{"compound": "Zn₃RbP₃", "space_group": "Pmc2₁, no. 26", "method": "ML-r2SCAN+rVV10", "effective mass (holes) [m_0]": 0.59}
{"compound": "SnLi₂O₃", "space_group": "C2/c, no. 15", "method": "ML-r2SCAN meta-GGA", "effective mass (holes) [m_0]": 2.75}
{"compound": "HgNa₄I₄", "space_group": "I4/m, no. 87", "method": "ML-r2SCAN+rVV10", "effective mass (holes) [m_0]": 2.73}
{"compound": "RuTaLiSi", "space_group": "F4̄3m, no. 216", "method": "ML-r2SCAN meta-GGA", "effective mass (holes) [m_0]": 0.60}
{"compound": "ZrLi₂F₆", "space_group": "Amm2, no. 38", "method": "ML-r2SCAN meta-GGA", "effective mass (holes) [m_0]": 5.3}
{"compound": "ordered K₁.₅Na₀.₅Se", "space_group": "Ibam, no. 72", "method": "ML-r2SCAN+rVV10", "effective mass (holes) [m_0]": 4.9}
{"compound": "Ca3O2Cl2", "space_group": "C2/m", "method": "ML-r2SCAN+rVV10", "effective mass (holes) [m_0]": 4.8}
{"compound": "PtAgF₆", "space_group": "C2/m, no. 12", "method": "ML-r2SCAN meta-GGA", "effective mass (holes) [m_0]": 4.2}
{"compound": "Ni₃CuBeO₅", "space_group": "C2, no. 5", "method": "ML-r2SCAN+U", "effective mass (holes) [m_0]": 2.48}
{"compound": "HgSrK₂F₆", "space_group": "Fm3̄m, no. 225", "method": "ML-r2SCAN meta-GGA", "effective mass (holes) [m_0]": 2.17}
{"compound": "AlC", "space_group": "R3̄m, no. 166", "method": "ML-r2SCAN meta-GGA", "effective mass (holes) [m_0]": 0.75}
{"compound": "YMnF₅", "space_group": "P2/m, no. 10", "method": "ML-r2SCAN+U", "effective mass (holes) [m_0]": 12.7}
{"compound": "LiTlZrBr6", "space_group": "P-31c", "method": "ML-r2SCAN+rVV10", "effective mass (holes) [m_0]": 0.68}
{"compound": "CeNa₂K₂S₄", "space_group": "C2/m, no. 12", "method": "ML-r2SCAN+rVV10", "effective mass (holes) [m_0]": 3.01}
{"compound": "MgP2O6", "space_group": "P-1", "method": "ML-r2SCAN+rVV10", "effective mass (holes) [m_0]": 5.9}
{"compound": "VTi₇Si₈O₂₈", "space_group": "C2, no. 5", "method": "ML-r2SCAN+U", "effective mass (holes) [m_0]": 28.0}
{"compound": "Fr2TlYI6", "space_group": "Fm-3m", "method": "ML-r2SCAN+rVV10", "effective mass (holes) [m_0]": 0.67}
{"compound": "Ca₈P₅F", "space_group": "I4̄, no. 82", "method": "ML-r2SCAN+rVV10", "effective mass (holes) [m_0]": 0.76}
{"compound": "CaLiRb₂Cl₅", "space_group": "R3m, no. 160", "method": "ML-r2SCAN+rVV10", "effective mass (holes) [m_0]": 3.5}
{"compound": "LiSnO₅As", "space_group": "C2/c, no. 15", "method": "ML-r2SCAN meta-GGA", "effective mass (holes) [m_0]": 3.19}
{"compound": "SnInAgSe₄", "space_group": "I4̄, no. 82", "method": "ML-r2SCAN+rVV10", "effective mass (holes) [m_0]": 0.81}
{"compound": "GaYNaSbO₆", "space_group": "Pc, no. 7", "method": "ML-r2SCAN+rVV10, averaged at 300 K", "direction-averaged hole mass [m_0]": 4.7}
{"compound": "SrAg2SnSe3S", "space_group": "P1", "method": "ML-r2SCAN+rVV10", "effective mass (holes) [m_0]": 0.37}
{"compound": "Ga₂Ca₄As₂S₃", "space_group": "R3̄m, no. 166", "method": "ML-r2SCAN meta-GGA", "effective mass (holes) [m_0]": 0.40}
{"compound": "Zn6Pd3SO11", "space_group": "P21/m", "method": "ML-r2SCAN+rVV10", "effective mass (holes) [m_0]": 2.08}
{"compound": "PtMoF₆", "space_group": "P1̄, no. 2", "method": "ML-r2SCAN meta-GGA", "effective mass (holes) [m_0]": 3.5}
{"compound": "C₆H₄Cl₂N₂NiS", "space_group": "Pmma, no. 51", "method": "ML-r2SCAN+rVV10", "effective mass (holes) [m_0]": 2.56}
{"compound": "Sc₂CdSi₃O₁₀", "space_group": "P2₁/m, no. 11", "method": "ML-r2SCAN meta-GGA", "effective mass (holes) [m_0]": 5.6}
{"compound": "Rb2PbF4", "space_group": "I4/mmm", "method": "ML-r2SCAN meta-GGA", "effective mass (holes) [m_0]": 0.62}
{"compound": "KBaOsH6", "space_group": "F-43m", "method": "ML-r2SCAN meta-GGA", "effective mass (holes) [m_0]": 19.2}
{"compound": "SrNb2O6", "space_group": "P63/mcm", "method": "ML-r2SCAN meta-GGA", "effective mass (holes) [m_0]": 2.23}
{"compound": "MnF₈I₂", "space_group": "P2₁/c, no. 14", "method": "ML-r2SCAN meta-GGA", "effective mass (holes) [m_0]": 11.8}